Be<sub>2</sub>SiGeSbP<sub>3</sub> (P-1), O<sub>P</sub>
functional: ML-DFT-HSE06
remark: further charges may be stable
(0/+) defect level above the top of the valence band: 0.35 eV

a-Ti<sub>0.56</sub>Nb<sub>0.27</sub>Al<sub>0.17</sub>O<sub>2.05</sub>
functional: ML-r²SCAN+rVV10
remark: a learned potential made the glass
tensile modulus: 111 GPa